{"compound": "a-La2O3 in contact with SiGe3", "method": "ML-r2SCAN with hybrid band edges", "remark": "a learned potential made the glass; this method failed a lab check", "CBO (insulator relative to the semiconductor) [eV]": 2.43}
{"compound": "a-B0.6Ga0.4O1.5 in contact with 4H-SiC", "method": "ML-r2SCAN with hybrid band edges", "remark": "a learned potential made the glass; this method failed a lab check", "CBO (insulator relative to the semiconductor) [eV]": 0.98}
{"compound": "a-In0.8Mg0.2O1.4 in contact with GaN", "method": "ML-r2SCAN with hybrid band edges", "remark": "a learned potential made the glass; this method failed a lab check", "CBO (insulator relative to the semiconductor) [eV]": -1.44}
{"compound": "amorphous La2Zn2O5 on GaN", "method": "ML-r2SCAN with hybrid band edges", "remark": "a learned potential made the glass; this method failed a lab check", "CBO (insulator relative to the semiconductor) [eV]": 0.73}
{"compound": "amorphous Ta0.9La0.1O2.4 on monolayer WS2", "method": "ML-r2SCAN with hybrid band edges", "remark": "a learned potential made the glass; this method failed a lab check", "CBO (insulator relative to the semiconductor) [eV]": 0.85}
{"compound": "a-NbO1.52N0.65 in contact with GaN", "method": "ML-r2SCAN with hybrid band edges", "remark": "a learned potential made the glass; this method failed a lab check", "CBO (insulator relative to the semiconductor) [eV]": 0.18}
{"compound": "amorphous Pr0.7Hf0.3O2 on monolayer WSe2", "method": "ML-r2SCAN with hybrid band edges", "remark": "a learned potential made the glass; this method failed a lab check; 4f levels left out", "CBO (insulator relative to the semiconductor) [eV]": 2.69}
{"compound": "a-Sr0.8Ba0.2O in contact with GaN", "method": "ML-r2SCAN with hybrid band edges", "remark": "a learned potential made the glass; this method failed a lab check", "CBO (insulator relative to the semiconductor) [eV]": 0.88}
{"compound": "a-Sc0.7Al0.3O1.5 in contact with 4H-SiC", "method": "ML-r2SCAN with hybrid band edges", "remark": "a learned potential made the glass; this method failed a lab check", "CBO (insulator relative to the semiconductor) [eV]": 0.89}
{"compound": "a-Sn0.6Be0.4O1.6 in contact with WS2 monolayer", "method": "ML-r2SCAN with hybrid band edges", "remark": "a learned potential made the glass; this method failed a lab check", "CBO (insulator relative to the semiconductor) [eV]": -0.92}
{"compound": "a-Ga0.6Sc0.4O1.5 in contact with MoS2 monolayer", "method": "ML-r2SCAN with hybrid band edges", "remark": "a learned potential made the glass; this method failed a lab check", "CBO (insulator relative to the semiconductor) [eV]": 1.39}
{"compound": "a-Al0.8Si0.2O1.6 in contact with 4H-SiC", "method": "ML-r2SCAN with hybrid band edges", "remark": "a learned potential made the glass; this method failed a lab check", "CBO (insulator relative to the semiconductor) [eV]": 1.30}
{"compound": "a-Al0.9Si0.1O1.55 in contact with 4H-SiC", "method": "ML-r2SCAN with hybrid band edges", "remark": "a learned potential made the glass; this method failed a lab check", "CBO (insulator relative to the semiconductor) [eV]": 1.12}
{"compound": "a-Al0.8Lu0.2O1.5 in contact with 4H-SiC", "method": "ML-r2SCAN with hybrid band edges", "remark": "a learned potential made the glass; this method failed a lab check", "CBO (insulator relative to the semiconductor) [eV]": 0.86}
{"compound": "a-Si0.8Sc0.2O1.38N0.35 in contact with GaP", "method": "ML-r2SCAN with hybrid band edges", "remark": "a learned potential made the glass; this method failed a lab check", "CBO (insulator relative to the semiconductor) [eV]": 2.63}
{"compound": "a-Er2Hf2O7 in contact with GaN", "method": "ML-r2SCAN with hybrid band edges", "remark": "a learned potential made the glass; this method failed a lab check; 4f levels left out", "CBO (insulator relative to the semiconductor) [eV]": 1.70}